Estimates, from a fitted model

Each compound, then its ML-estimated elastic stiffness constant C11 [GPa]
Al4B4C3Y3 | 311
MnCaNi | 99
MgCdO2 | 255
Sc2CrF9 | 225
Se0.98S0.02 | 18.5
Sn7Mo3 | 174
CrCoPt | 297
cubic MoNiSn (F-43m) | 237
YSi2Cu2 | 210
LaH0.874F0.046I2 | 64
YTe24Rh9 | 150
In2NiF8 | 121
Ho2Ti2Se7 | 115
PrTa2 | 141
Rb3P5Pd3Au15 | 99
BaCa(NaF3)2 | 100